Estimates from a network trained on simulations for real and hypothetical materials (not first-principles results):

ML-DFT (r2SCAN) run on CaLa4Ag5 (space group P4/mmm) finished: volume = 27 Å³/atom
ML-r²SCAN+rVV10 run on RbLuHgTe3 (space group Cmcm) finished: volume = 35 Å³/atom
ML-r²SCAN+rVV10 run on Ba8Rh3Au (space group R-3m) finished: volume = 43 Å³/atom
ML-DFT (r2SCAN) run on RbNaLa2O4 (space group P63/mmc) finished: volume = 18 Å³/atom
ML-revTPSS run on CaNi3Al2 (space group Cmmm) finished: volume = 15 Å³/atom
ML-DFT (r2SCAN) run on VTi2Mo (space group Fm-3m) finished: volume = 16 Å³/atom
ML-DFT (r2SCAN) run on ScTi4N4 (space group R-3) finished: volume = 11 Å³/atom
ML-DFT (r2SCAN) run on Ni9AlP2 (space group P4/mmm) finished: volume = 11 Å³/atom